Estimates only: a machine-learned model predicted what each named method would give, and no value below is a calculation or measurement. Some random noise has been added.

With the estimated r2SCAN functional, the dopant segregation energy (positive if the dopant prefers the semiconductor interior to every interface site) for an interface between V3Si and Ge(110) containing Te at a site normally held by Ge (remark: an idealized interface) works out to -2.17 eV.
At the estimated r2SCAN level, the best-site segregation energy (interface minus semiconductor interior) for a single Li interstitial at the interface of Nb on SiGe(110) (remark: an idealized interface) is about -1.1 eV.
In this work, the segregation energy (minimum dopant energy over interface sites minus its energy within the semiconductor) for interstitial Au at the interface that Si(001) forms with La (remark: an idealized interface) at the estimated r2SCAN level is -3.38 eV.
Evaluating the solute segregation energy (energy with the dopant at its preferred interface site less that with it in the semiconductor) for substitutional Bi on the Si site at the buried interface of TiSb-covered Si(001) (remark: an idealized interface) with estimated r2SCAN gives -0.9 eV.
The short answer is that the estimated r2SCAN minimum segregation energy (interface minus semiconductor interior, at the most favourable site) for Se occupying one Si site placed at the amorphous Sc0.9Al0.1O1.5-on-Si(001) interface (remark: an idealized interface; a learned potential made the glass) is -1.3 eV.
